{"compound": "Li5Sm2Dy3Se10", "space_group": "Cm", "method": "ML-r²SCAN+rVV10", "second-order elastic constant C11 [GPa]": 96}
{"compound": "La8PdAg2", "space_group": "C2/m, #12", "method": "ML-r2SCAN meta-GGA", "second-order elastic constant C11 [GPa]": 53}